# ML estimates for possibly hypothetical materials (not calculations)

Formula, Space group, System, Method, Result
Mg4SiN4, Cmcm, -, ML-r2SCAN, CBM effective mass 0.3 m0
TiAu8, I4/mmm, -, ML-PBEsol + spin-orbit coupling, ρ(300 K) 27 μΩ cm
TiMoB3, Cmcm, -, ML-r2SCAN, bulk modulus B0 290 GPa
Bi2AlNd, I4/mcm, "interchange of one Al atom and one Bi atom, charge: 0", ML-r2SCAN, total energy change on exchanging the positions of two nearby atoms 1.9 eV